Neural-network predictions for known or invented materials (not simulated directly):

Li3TaS4 (P-43m), Ta(Li)
functional: ML-DD-RSH-CAM
remark: further charges may be stable
transition level above valence band (0/-1): 4.88 eV

Cr8Al2Si (C2/m), (010) face
functional: ML-r2SCAN
work function: 4.60 eV